Estimated by a model fitted to DFT

Calculations on Mg-vacancy-assisted migration of Mg-site Y in rock-salt MgO (space group Fm-3m, #225) (1- charge state) with estimated r2SCAN yield a migration barrier of 2.81 eV. With ML-r2SCAN, we obtain for C-vacancy-assisted migration of C-site Sr in diamond-cubic C (space group Fd-3m, #227) (2+ charge state) a migration barrier of 8.31 eV. With ML-predicted HSE06, we obtain for Sc on Ga's site next to interstitial Mn in zinc-blende GaP (space group F-43m) (remark: shallow levels aren't counted) a transition level above valence band (0/-1) of 2.22 eV. Calculations on the La_Hf-Na_Hf complex in ferroelectric orthorhombic HfO2 with ML-HSE06 yield a binding energy (positive if they attract) (La_Hf(-1) + Na_Hf(0) → La_Hf–Na_Hf(-1)) of 0.64 eV. With surrogate HSE06, we obtain for migration of the Ag interstitial in monoclinic O2Zr (space group P21/c, #14) (neutral charge state) a migration barrier of 1.97 eV. Calculations on the H_i-Ni_i complex in 4H-CSi with ML-predicted HSE06 yield a binding energy (positive if they attract) (H_i(+1) + Ni_i(+1) → H_i–Ni_i(+2)) of -0.19 eV. With ML-HSE06, we obtain for a complex of interstitial Be and interstitial vanadium in β-N4Si3 a binding energy (positive if they attract) (Be_i(0) + vanadium_i(-1) → Be_i–vanadium_i(-1)) of 1.61 eV. With ML-HSE06, we obtain for the N_O-Sn_La complex in A-La2O3 (remark: shallow levels aren't counted) a transition level above valence band (+4/+3) of 1.7 eV. Calculations on the P_Y-Be_i complex in cubic O3Y2 (space group Ia-3, #206) with surrogate HSE06 yield a binding energy (positive if they attract) (P_Y(-3) + Be_i(0) → P_Y–Be_i(-3)) of 2.52 eV. Calculations on the Se_Ge-Ge_i complex in diamond-cubic Ge (space group Fd-3m, #227) with ML-HSE06 (remark: shallow levels aren't counted) yield a transition level above valence band (+2/+1) of 0.37 eV. Calculations on migration of the Ba interstitial in ordered ferroelectric HfO4Zr (space group Pc, #7) (2+ charge state) with ML-estimated r2SCAN yield a migration barrier of 1.87 eV. With ML-predicted HSE06, we obtain for the Sb_Si-Zn_Si complex in Si-I a binding energy (positive if they attract) (Sb_Si(+1) + Zn_Si(-1) → Sb_Si–Zn_Si(0)) of 0.87 eV. With surrogate HSE06, we obtain for the Be_Ge-Co_i complex in rutile GeO2 (space group P42/mnm, #136) a binding energy (positive if they attract) (between neutral defects) of 6.72 eV. Calculations on the Zn_Ti-Li_i complex in tetragonal O3SrTi with ML-estimated HSE06 (remark: shallow levels aren't counted) yield a transition level below conduction band (+1/-1) of 2.65 eV. With ML-predicted HSE06, we obtain for the Si_As-W_B complex in cubic AsB (space group F-43m, #216) a binding energy (positive if they attract) (between neutral defects) of 2.16 eV. Calculations on the C_N-W_Si complex in sinoite (N2OSi2) with estimated HSE06 (remark: shallow levels aren't counted) yield a transition level above valence band (0/-1) of 4.33 eV.